Neither calculated nor measured, every value below is a machine-learned model's estimate of what the named method would find. Some random noise has been added.

For the Mo(110)/rock salt-structured ZrC(110) interface after the addition of 0.78 ML of zirconium (remark: not checked against measurements), we find the ML-predicted r2SCAN meta-GGA relaxed work of separation (cost per unit area of detaching the film, with the impurity on the more favourable face) to be 3.42 J/m².
In the case of a missing Ge atom paired with the Cr interstitial in zinc-blende Si0.5Ge0.5 (compositionally ordered alloy), the Eb (energy released on pairing) for neutral pair from neutral constituents from ML-predicted HSE06 hybrid DFT is 2.82 eV.
Applied to interstitial Fe next to interstitial Na in diamond cubic Si (Fd-3m), ML-predicted HSE06 hybrid DFT gives the complex binding energy (neutral defects, > 0 is attractive) as about 0.9 eV.
The binding energy (positive if they attract) (between neutral defects) for a complex of an Ag-for-Y substitution and an O vacancy defect in cubic yttrium oxide, according to ML-predicted HSE06 hybrid DFT, is 6.9 eV.
Checked the ML-predicted r2SCAN+rVV10 work of separation (relaxed separated slabs minus the joined interface, per unit area, with the impurity on its preferred side) for Sn(100) on rhombohedral trifluoride-structured AlF3(01-12) with 4.2 hydrogen atoms per square nanometre where the two meet (remark: this method failed a lab check: a work of adhesion's change between two substrates) and got 0.3 J/m².
Modelling the interface between Sn(100) and rock salt-structured HfN(001) containing sulfur at 0.83 monolayer coverage (remark: this method has passed no lab check, and failed one on pairs that react) with ML-predicted r2SCAN+rVV10, one finds that the interfacial work of separation (both surfaces relaxed, impurity retained by the one that binds it more strongly) is 1.04 J/m².
The entry for a single tantalum interstitial held at a vacant site bordered by three P in substitutional positions in diamond-cubic Ge (Fd-3m) records the ML-predicted HSE06 hybrid DFT trap binding energy (last interstitial only, all species neutral, positive if trapped) as 3.4 eV.
For the relaxed separation energy per unit area for an interface holding a sheet density of 3.7e14 carbon atoms per cm² between Ru(0001) and tugarinovite-structured MoO2(100) (remark: not checked against measurements), the ML-predicted r2SCAN meta-GGA value is 1.31 J/m².
For the Cd(0001)/FeSi-structured RhSi(001) junction incorporating an amount of oxygen equivalent to 0.80 ML (remark: this method has passed no lab check, and failed one on pairs that react), the relaxed work of separation (cost per unit area of detaching the film, with the impurity on the more favourable face) at the ML-predicted r2SCAN+rVV10 level of theory is 0.9 J/m².
Question: For a film of Sc(0001) on spinel-structured MgAl2O4(001) with 6.1 hydrogen atoms per square nanometre at the interface (remark: this method failed a lab check: a work of adhesion's change between two substrates), what is the relaxed adhesion energy (work per area to split the interface, minimized over which surface keeps the impurity) in ML-predicted r2SCAN+rVV10? Answer: 1.25 J/m².
In ML-predicted r2SCAN+rVV10, the relaxed separation energy per unit area associated with a film of Re(0001) on tugarinovite-structured MoO2(-101) with manganese at a coverage of 0.54 ML at the interface (remark: this method has passed no lab check, and failed one on pairs that react) is 3.29 J/m².
For the complex binding energy (isolated defects minus complex) for neutral defects for the Cl_i–P_Ge center in diamond-cubic germanium, the ML-predicted HSE06 hybrid DFT value is 0.02 eV.
The predicted relaxed separation work for Os(0001) on C-terminated tungsten carbide-structured WC(0001) with carbon at a dose of 4.6e14 cm^-2 trapped beneath the film (remark: this method has passed no lab check, and failed one on pairs that react), using ML-predicted r2SCAN+rVV10, is 3.7 J/m².
The pair binding energy (neutral pair from neutral constituents, energy released on pairing) that ML-predicted HSE06 hybrid DFT assigns to Cd on Sn's site next to Si on O's site in rutile SnO2 (P42/mnm) is about 3.3 eV.
ML-predicted r2SCAN meta-GGA predicts the work of separation after relaxation for Al(001) on rock salt-structured MgO(001) with nitrogen at 0.30 monolayer coverage between them (remark: not checked against measurements) to be about 0.64 J/m².
